| crystal | symmetry | theory | electron density of states mass [m_e] |
|---|---|---|---|
| C$_{14}$H$_{26}$Ta$_4$O$_{10}$ | P$\bar{1}$ | ML-r²SCAN+rVV10 | 12.4 |
| CsH$_4$Br$_3$ | C2/m | ML-r²SCAN+rVV10 | 1.25 |
| hafnium molybdenum fluoride Hf$_2$MoF$_{11}$ | Ibam | ML-r2SCAN | 4.4 |
| SrScON | Pnna | ML-r2SCAN | 0.76 |
| Li4Sc3GaS8 | R-3m | ML-r2SCAN | 0.57 |
| cesium iridium sulfide CsIr$_2$S$_3$ | P$\bar{3}$m1 | ML-r²SCAN+rVV10 | 3.0 |
| Rb10Se4S | I4/m | ML-r²SCAN+rVV10 | 0.35 |
| KCaHCl$_2$ | Cmmm | ML-r2SCAN | 1.24 |
| RbMgRhBr6 | Imma | ML-r2SCAN | 3.1 |
| calcium gadolinium iron oxide CaGd$_2$Fe$_9$O$_{16}$ | P$\bar{1}$ | ML-r²SCAN+U | 6.4 |
| Bi$_2$GeO$_5$ | Pnma | ML-r2SCAN | 0.83 |
| Fr$_4$NaLaCu$_2$SnGe$_2$ | P$\bar{1}$ | ML-r2SCAN | 0.75 |
| CsRb$_2$Ho(PO$_4$)$_2$ | P$\bar{3}$m1 | ML-r2SCAN | 0.48 |
| lithium palladium oxide Li$_2$PdO$_2$ | Immm | ML-r2SCAN | 2.54 |
| scandium molybdenum oxide ScMo$_2$O$_6$ | P2$_1$ | ML-r²SCAN+U | 3.9 |
| ScRa$_2$AtH$_6$ | Fm$\bar{3}$m | ML-r2SCAN | 2.00 |